Approximate values from a learned model (not simulated directly).

monoclinic BeHf$_2$Si$_2$O$_9$ (space group P2/c, no. 13) / ML-DFT (r2SCAN) / lattice vibrational free energy at 100 K: 89.8 meV atom⁻¹